Properties predicted by machine learning for real and hypothetical materials (not calculations):

[ML-r2SCAN meta-GGA] Ti₆WRh₅ (Cmmm, orthorhombic): plasma frequency = 3.90 eV
[ML-r2SCAN+rVV10] amorphous As₀.₄₈Te₀.₄₄Se₀.₀₈ (remark: a learned potential made the glass): density = 5.23 g/cm³
[ML-RPBE] VGe₂Sb₂Mo₄(001) surface (Fmmm, orthorhombic): adsorption energy of O by RPBE = 0.36 eV
[ML-r2SCAN meta-GGA] amorphous Co88Bi8Ta4 (remark: a learned potential made the glass; the modulus is about 15% above a fully relaxed glass's): Young's modulus = 128 GPa
[ML-r2SCAN with HSE06 band edges] interface between Sc₅Pb₃ and AlGaN₂(101̄0) (remark: this method failed a lab check): electron barrier = 1.51 eV
[ML-r2SCAN meta-GGA] NaB3As (P-3m1): electronic permittivity by r2SCAN = 5.95
[ML-r2SCAN meta-GGA] Re (P63/mmc), dilute Nb solute: heat of solution from its element = -0.19 eV
[ML-RPBE] HfPd7In2 (I4/mmm), (101) surface: adsorption energy of CO by RPBE = -1.20 eV